Surrogate-model predictions:

| Crystal | Space group | Theory | Size of hydrostatic d [pC/N] |
|---|---|---|---|
| NaLiY₂Zn₂F₁₂ | Amm2, #38 | ML-r2SCAN | 0.61 |